U4BiAsSe6O4 (P-4m2) | ML-DFT-r2SCAN | ΔE_f -2.1 eV atom⁻¹
amorphous 20.7Al2O3–33.1HfO2–17.2Nb2O5–29WO3 (mol%) | ML-r²SCAN with HSE06's shift (remark: a learned potential made the glass; this method failed a lab check) | estimated Tauc bandgap E_g 4.2 eV
MoS2 monolayer on a W(100) electrode | ML-r²SCAN+rVV10 | rigid work of separation 2.8 J m-2
BL Ta2O5 | ML-r²SCAN+rVV10 (remark: this method failed a lab check) | separation energy per unit area 0.43 J m-2
Ce5Mg3 (I4/mcm) | ML-DFT-r2SCAN | ΔE_f 0.0 eV atom⁻¹
K3NbTeS3 (Pnma) | ML-r²SCAN+rVV10 | estimated E_gap 2.2 eV
Sr2Pd6SiB (R-3m) | ML-DFT-r2SCAN | Drude plasma energy ħΩ_p 3.3 eV
In0.0625Al0.5Ga0.4375As/In0.5625Al0.4375As0.5625P0.4375 heterostructure, (110) orientation, at the in-plane lattice constant of InP | ML-HSE06 + SOC (remark: this method failed a lab check) | conduction-band edge of the second layer above that of the first layer 0.0 eV
Na3Bi3GeS8 (R-3m) | ML-DFT-r2SCAN | effective mass of electrons 0.4 m_0
LiCrN2 (R3m) | ML-DFT-PBEsol | estimated E_gap 0.0 eV
(NO)(PF6) (Pa-3) | ML-r²SCAN+rVV10 | effective mass of electrons 20 m_0
ScTaO4 (Cmc21) | ML-r²SCAN+rVV10 | shear modulus μ 72 GPa
Cu2GeS3 (Cc), point defect Zn_i | an ML model of the study of a defect (r²SCAN, against HSE06's band edges) (remark: further charges may be stable) | defect formation energy at mid-gap under the most favorable growth conditions 2.7 eV
Zr4Au3 (P4212) | ML-DFT-r2SCAN | shear modulus μ 40 GPa
ScInS3 (Cmc21), Zr on Sc's site | ML-r²SCAN+rVV10 with HSE06 band edges (remark: further charges may be stable) | acceptor ionization energy (1-/0) 2.1 eV
GaAs/Al0.5625Ga0.4375As on AlP(001) | ML-HSE06 + SOC (remark: this method failed a lab check) | conduction-band edge of the second layer above that of the first layer -0.2 eV